compound	theory	remark	electron barrier from GaSb into Hg₀.₆₂₅Cd₀.₃₇₅S₀.₇₅Se₀.₂₅ [eV]
junction between GaSb and Hg₀.₆₂₅Cd₀.₃₇₅S₀.₇₅Se₀.₂₅, (001) orientation, at the in-plane lattice constant of InP	ML-HSE06+SOC	this method failed a lab check	-1.3